Neither calculated nor measured, every value below is a machine-learned model's estimate of what the named method would find. Some random noise has been added.

If you need the segregation energy (dopant energy at the best interface site minus that inside the semiconductor) for the Ge-on-Si substitution located at the Si (001)/Ta2AlC (MAX phase) boundary (remark: an idealized interface), ML-predicted DFT (r2SCAN) gives 0.1 eV.
Estimated best-site segregation energy (interface minus semiconductor interior) for one C atom in an interstitial position in the interfacial region of a-Al0.7Ca0.3O1.35/SiGe3 (001) (remark: an idealized interface; a learned potential made the glass) (ML-predicted DFT (r2SCAN)): -1.3 eV.
If ML-predicted DFT (r2SCAN) is used for the As-on-Si substitution at the interface between Tl and Si (001) (remark: an idealized interface), the resulting interface segregation energy is -1.25 eV.
Evaluating the dopant segregation energy (best interface site relative to the semiconductor interior, negative if the interface is preferred) for a single P atom replacing Si sitting between the TaB2 (AlB2 type) film and the Si (110) surface (remark: an idealized interface) with ML-predicted DFT (r2SCAN) gives -1.8 eV.
Q: What is the ML-predicted DFT (r2SCAN) segregation energy (energy change on moving the dopant from inside the semiconductor to its most stable interface site) for Cr at an interstitial site at the boundary between Si (111) and a film of CaGe2 (remark: an idealized interface)? A: about -0.51 eV.
For reference, the ML-predicted DFT (r2SCAN) solute segregation energy (energy with the dopant at its preferred interface site less that with it in the semiconductor) for the Au_i defect located at the SiGe (001)/Sc5Si3 boundary (remark: an idealized interface) is -3.4 eV.
When one Ti atom in an interstitial position at the Gd5Si3/Ge (111) interface (remark: an idealized interface) is treated with ML-predicted DFT (r2SCAN), the interface segregation energy is -3.6 eV.
The table lists the ML-predicted DFT (r2SCAN) segregation energy per dopant atom for a single Zr interstitial sitting between the Er (hcp) film and the Si (111) surface (remark: an idealized interface) as -0.8 eV.
For the dopant segregation energy for Sc at an interstitial site placed at the Pt (fcc)-on-SiGe (001) interface (remark: an idealized interface), the ML-predicted DFT (r2SCAN) value is -3.3 eV.
Entry for the Mo_i defect at the plane of contact between VCoSi and Si (111) (remark: an idealized interface): ML-predicted DFT (r2SCAN) interfacial dopant segregation energy = about -2.5 eV.
The value we adopt for the ML-predicted DFT (r2SCAN) interface segregation energy (lowest-energy interface site minus semiconductor bulk site) of In substituting for Si at the interface of Re on Si (111) (remark: an idealized interface) is -1.1 eV.
Density functional theory with ML-predicted DFT (r2SCAN) puts the dopant segregation energy (best interface site relative to the semiconductor interior, negative if the interface is preferred) for the Ta_i defect at the interface between ErSi and Si (110) (remark: an idealized interface) at -1.59 eV.
Turning to one S atom in an interstitial position at the interface of Si (110) with an overlayer of Mo3Ge (remark: an idealized interface), the ML-predicted DFT (r2SCAN) segregation energy (minimum dopant energy over interface sites minus its energy within the semiconductor) amounts to -1.99 eV.
Method: ML-predicted DFT (r2SCAN); property: segregation energy (energy change on moving the dopant from inside the semiconductor to its most stable interface site); structure: P on the Si sublattice at the interface that SiGe (001) forms with a-Ca0.8Ge0.2O1.2 (remark: an idealized interface; a learned potential made the glass); value: -0.85 eV.
